None of the values below was calculated or measured; each is a machine-learned estimate of what the named method would yield. Some random noise has been added.

The table lists the ML-estimated r2SCAN film-substrate work of separation (including relaxation, with the impurity remaining on the surface where it is more stable) for Be(0001) on Mo-terminated MoB<sub>2</sub>(0001) (rhombohedral MoB<sub>2</sub> type) with 1/2 ML of H where the two meet (remark: not checked against measurements) as 2.03 J m⁻².
If you need the film-substrate work of separation (including relaxation, with the impurity remaining on the surface where it is more stable) for WSi<sub>2</sub>(101) (molybdenum disilicide type) covered first with F at 11.1 atoms per nm² and then with CuAu(101) (remark: not checked against measurements), ML-estimated r2SCAN gives about 0.09 J m⁻².
ML-estimated HSE06 predicts the binding energy (positive if they attract) (between neutral defects) for a Pd-vacancy complex in Si to be 2.3 eV.
Property: pair binding energy for neutral pair from neutral constituents (energy released on pairing); system: an antimony–fluorine defect pair (Sb_O–F_O) in ordered Hf0.5Zr0.5O2 (Pc, no. 7, an ordered alloy); ML-estimated HSE06 value: 2.3 eV.
The ML-estimated HSE06 pairwise binding energy for a defect pair in ML MoTe<sub>2</sub> with an adsorbed Ag atom next to Pt occupying one Te site (remark: all defects neutral) is 1.28 eV.
The ML-estimated HSE06 value of the sequential binding energy (energy with which the preformed neutral cluster holds one further neutral interstitial) for the F_i defect held at a vacancy whose nearest neighbours include one B in diamond cubic Si is about 2.9 eV.
In this work, the segregation energy for Bi (arsenic type) on Si(111) with the S_Si substitutional defect at the interface (remark: an idealized interface) at the ML-estimated r2SCAN level is -1.7 eV.
The ML-estimated r2SCAN functional places the work of separation (relaxed separated slabs minus the joined interface, per unit area, with the impurity on its preferred side) for an interface holding Cl at a dose of 1.2e15 cm^-2 between Cd(0001) and B-terminated Ta<sub>2</sub>B(001) (CuAl2 type) (remark: not checked against measurements) at 0.1 J m⁻².
The ML-estimated HSE06 number for the pairing energy (neutral pair from neutral constituents, isolated defects minus complex) of the (Ga$_{La}$ + Ru$_{i}$) complex in rhombohedral perovskite AlLaO$_3$ is 3.52 eV.
Note that the ML-estimated HSE06 binding energy (positive if they attract) (between neutral defects) for the Zn–Li complex (Znᵢ–Li_Ga) in InGaZnO₄ (No. 10, ordered mixed crystal) is about 4.4 eV.
The entry for a Sr<sub>Si</sub>-Fe<sub>Si</sub> pair in elemental silicon records the ML-estimated HSE06 E<sub>b</sub> for neutral defects (positive = bound) as 1.7 eV.
For a defect pair of tin at the silicon position and the boron interstitial in tetragonal ZrSiO4 (I41/amd), the ML-estimated HSE06 pairing energy for neutral pair from neutral constituents (> 0 is attractive) is 1.71 eV.
Estimated relaxed work of separation (cost per unit area of detaching the film, with the impurity on the more favourable face) for Ir(111) in contact with Ta<sub>2</sub>O<sub>5</sub>(110) (B-type pentoxide type) across an interface containing 8.2 atoms/nm² of P (remark: this method failed a lab check: a work of adhesion's change between two substrates) (ML-estimated r2SCAN+rVV10): 0.8 J m⁻².
Property: interface segregation energy; system: the Mg-on-Ge substitution at the interface of Hf<sub>5</sub>Ge<sub>3</sub> on Ge(111) (remark: an idealized interface); ML-estimated r2SCAN value: -1.80 eV.
System: the Si-on-Ge substitution sitting between the YSi (CrB type) film and the Ge(001) surface (remark: an idealized interface); functional: ML-estimated r2SCAN; segregation energy: -0.1 eV.
For a layer of Bi(0001) on a substrate of NiGe(011) (MnP type) with 7.0 S atoms per square nanometre sandwiched between them (remark: not checked against measurements), ML-estimated r2SCAN gives the relaxed separation work as about 0.29 J m⁻².
The ML-estimated r2SCAN work of separation (relaxed, with the impurity staying on whichever surface gives the lower energy) for the Cu(111)/YTaO<sub>4</sub>(010) (M′-fergusonite type) stack with a sheet density of 1.1e15 B atoms per cm² between the layers (remark: not checked against measurements) is 0.4 J m⁻².
